| Crystal | Symmetry | System | Functional | Remark | Transition level above valence band (0/-1) [eV] |
|---|---|---|---|---|---|
| HgGa<sub>4</sub>Sb<sub>4</sub>Te | R3m, No. 160 | magnesium incorporated on the gallium sublattice | ML-r²SCAN+rVV10 with HSE06 band edges | further charges may be stable | 0.0 |
| Nb2Pt3Se8 | Pbam | F on Se's site | ML-r²SCAN with HSE06 band edges | further charges may be stable | 1.0 |
| Be<sub>4</sub>Mo<sub>4</sub>WN<sub>12</sub> | P-6m2, No. 187 | niobium incorporated on the tungsten sublattice | ML-DD-RSH-CAM | further charges may be stable | 0.1 |
| AgAsTeO<sub>6</sub> | P-31c, No. 163 | iron incorporated on the tellurium sublattice | ML-r²SCAN with HSE06 band edges | further charges may be stable | 0.8 |